Machine-learning estimates, not calculations

| crystal | method | remark | result |
|---|---|---|---|
| PtSe2(0001)/LaTe(100) interface | estimated r2SCAN+rVV10 | - | interface separation energy 1.25 J m⁻² |
| Ba(110)–NbB(111) interface | estimated r2SCAN+rVV10 | this method has passed no lab check, and failed one on pairs that react | work of interfacial separation per unit area 1.88 J m⁻² |
| Ibam SiSe2(110) on F-43m SiGe(110) | estimated r2SCAN+rVV10 | - | interface separation energy 0.33 J m⁻² |
| TiAlN2(001) [rock salt (100)]/CaH2(001) interface | estimated r2SCAN+rVV10 | this method failed a lab check: work of separation | interface separation energy 1.26 J m⁻² |
| LaCuO2(01-12)/SnS2(0001) interface | estimated r2SCAN+rVV10 | - | interface separation energy 0.58 J m⁻² |
| CuAu(101)–ZrSi(111) interface | estimated r2SCAN+rVV10 | this method has passed no lab check, and failed one on pairs that react | work of interfacial separation per unit area 2.57 J m⁻² |
| SrNbO3(100)/Li(110) interface | estimated r2SCAN+rVV10 | - | interface separation energy 1.04 J m⁻² |
| rhombohedral LaAlO3(01-12)/cubic ZnS(100) interface | estimated r2SCAN+rVV10 | - | interface separation energy 1.61 J m⁻² |
| ScSe(100)/Bi2O3(10-1) interface | estimated r2SCAN+rVV10 | this method failed a lab check: work of separation | interface separation energy 0.81 J m⁻² |
| CdSnP2(101)/cubic CuI(110) interface | estimated r2SCAN+rVV10 | - | interface separation energy 0.6 J m⁻² |
| HfSiS(001)/Zr5Te4(110) interface | estimated r2SCAN+rVV10 | - | interface separation energy 0.62 J m⁻² |
| TiAl(001)/As2Te3(001) interface | estimated r2SCAN+rVV10 | this method failed a lab check: work of separation | interface separation energy 3.52 J m⁻² |
| R-3m PdCoO2(01-12) on I4/mmm Ba2ZrS4(110) | estimated r2SCAN+rVV10 | this method failed a lab check: work of separation | interface separation energy 1.18 J m⁻² |
| BeSe(110)/RbLuSe2(10-14) interface | estimated r2SCAN+rVV10 | - | interface separation energy 0.39 J m⁻² |
| ZrSiS(001)/AgCuS(010) interface | estimated r2SCAN+rVV10 | this method failed a lab check: work of separation | interface separation energy 0.6 J m⁻² |
| Pd(111) on VB(101) (CrB structure) | estimated r2SCAN+rVV10 | this method has passed no lab check, and failed one on pairs that react | work of interfacial separation per unit area 4.12 J m⁻² |
| ZrPtGe(001)/YNi2(111) interface | estimated r2SCAN+rVV10 | - | interface separation energy 3.38 J m⁻² |
| TiSi2(010) (Fddd)/Pd(100) interface | estimated r2SCAN+rVV10 | - | interface separation energy 4.21 J m⁻² |
| ZrB2(0001)/CdGeAs2(110) interface | estimated r2SCAN+rVV10 | this method failed a lab check: work of separation | interface separation energy 2.94 J m⁻² |
| Co(0001)–Ti-terminated TiB2(0001) interface | estimated r2SCAN+rVV10 | this method has passed no lab check, and failed one on pairs that react | work of interfacial separation per unit area 5.27 J m⁻² |
| Au(111)/BaSe3(001) interface | estimated r2SCAN+rVV10 | this method failed a lab check: work of separation | interface separation energy 0.78 J m⁻² |
| P63/mcm Zr5Ge3(0001) on Fm-3m Cu(100) | estimated r2SCAN+rVV10 | - | interface separation energy 3.05 J m⁻² |
| Cu3Al(100)/NbB(001) interface | estimated r2SCAN+rVV10 | - | interface separation energy 3.58 J m⁻² |
| Au(111)–TaN-terminated Ta2N(11−21) interface | estimated r2SCAN+rVV10 | this method has passed no lab check, and failed one on pairs that react | work of interfacial separation per unit area 3.12 J m⁻² |
| LaCu2(10-11)/LaAsTe(001) interface | estimated r2SCAN+rVV10 | this method failed a lab check: work of separation | interface separation energy 1.41 J m⁻² |
| Cu(110)/AlNbO4(001) interface | estimated r2SCAN+rVV10 | this method failed a lab check: work of separation | interface separation energy 0.92 J m⁻² |
| Pm-3m TmTl(110) on Fm-3m ScB12(111) | estimated r2SCAN+rVV10 | - | interface separation energy 3.41 J m⁻² |
| CuGaSe2(110)/SrCN2(01-12) interface | estimated r2SCAN+rVV10 | - | interface separation energy 0.91 J m⁻² |
| Mo3Ge(100)/Ta2Se3(10-1) interface | estimated r2SCAN+rVV10 | - | interface separation energy 1.74 J m⁻² |
| LaH2(111)/Ni(110) interface | estimated r2SCAN+rVV10 | - | interface separation energy 3.08 J m⁻² |
| IrO2(110)/AlSb(100) interface | estimated r2SCAN+rVV10 | this method failed a lab check: work of separation | interface separation energy 2.89 J m⁻² |
| Cd(0001)–Ga-terminated Ti2GaC(0001) interface | estimated r2SCAN+rVV10 | this method has passed no lab check, and failed one on pairs that react | work of interfacial separation per unit area 1.46 J m⁻² |